Estimates, from a fitted model

# ML-estimated lattice parameter [Å]; ML-estimated heat conductivity [W/(m K)]; ML-estimated atomic volume [Å^3]
P63/mmc TaLiBi = 4.515 6.9 19.90
I4/mcm ScSn4Rh = 8.12 11.8 21.4
P63/mmc MnCu3IO6F = 7.68 1.42 13.17
P4/mmm YbSmGa5 = 4.429 20.3 20.2
P63mc GdAgSn = 4.677 2.20 23.9
P63/mmc SSbSi2 = 4.170 9.0 23.6
R-3 Mo6Se8Cr = 9.84 1.77 20.5
R-3 TlNbCl6 = 8.09 0.68 27.7
R-3 La10.92Pr0.08Mn3C18 = 11.16 2.62 16.80
Fm-3m Nb0.51V0.49C = 4.167 36.6 10.20
P-3m1 CeZnCuP2 = 4.070 2.79 19.05
P4/mbm S2Sn3 = 6.47 1.45 25.3
Pn-3 DyZn3Fe4O12 = 8.11 4.28 10.19
Fm-3m Na2.3As0.3Se0.7 = 7.10 1.73 25.1
P4/nmm TiCuGeSb = 3.909 21.0 17.15
Fd-3m Mg2Ta2O7 = 9.95 2.19 11.37